Formula & Space group & Case & Theory & Remark & Result \\
\hline
SiO2 & Pm-3m & As on Si's site & an ML model of the study of a defect (r2SCAN, against HSE06's band edges) & further charges may be stable & E$_{form}$ (mid-gap Fermi level, growth conditions favoring the defect) 1.92 eV \\
Sr$_{2}$Ti$_{3}$O$_{8}$ & #12 & Cu incorporated on the Ti sublattice (CuTi), Δμ at the growth limit of lowest defect ΔH$_{f}$ & ML-r2SCAN with HSE06 band edges & further charges may be stable & formation energy (E$_{F}$ = E$_{g}$/2) 0.98 eV \\
bismuth orthovanadate (BiVO$_{4}$) & #141 & Er incorporated on the Bi sublattice ($\mathrm{Er_{Bi}}$), Δμ at the growth limit of lowest defect ΔH$_{f}$ & ML-r2SCAN with HSE06 band edges & further charges may be stable & formation energy (E$_{F}$ = E$_{g}$/2) 0.23 eV \\
Zn3TeSe2 & Cc & Fe on Te's site, in the growth that favours it most & ML-r2SCAN with HSE06 band edges & further charges may be stable & formation energy (E$_{F}$ = E$_{g}$/2) 2.18 eV \\
bismuth triselenide (Bi$_{2}$Se$_{3}$) & #12 & Au incorporated on the Se sublattice (AuSe), Δμ at the growth limit of lowest defect ΔH$_{f}$ & ML-r2SCAN+rVV10 with HSE06 band edges & further charges may be stable & formation energy (E$_{F}$ = E$_{g}$/2) 0.75 eV \\
AgInGeTe$_{4}$ & #82 & O incorporated on the Te sublattice (OTe), Δμ at the growth limit of lowest defect ΔH$_{f}$ & ML-r2SCAN+rVV10 with HSE06 band edges & further charges may be stable & formation energy (E$_{F}$ = E$_{g}$/2) 1.53 eV \\
InGaSb$_{2}$ & #115 & interstitial S ($\mathrm{S_{i}}$) & an ML model of the study of a defect (r2SCAN+rVV10, against HSE06's band edges) & further charges may be stable & E$_{form}$ (mid-gap Fermi level, growth conditions favoring the defect) 1.88 eV \\
silicon dicarbodiimide (Si(CN$_{2}$)$_{2}$) & #224 & interstitial H ($\mathrm{H_{i}}$) & an ML model of the study of a defect (r2SCAN, against HSE06's band edges) & further charges may be stable & E$_{form}$ (mid-gap Fermi level, growth conditions favoring the defect) 1.91 eV \\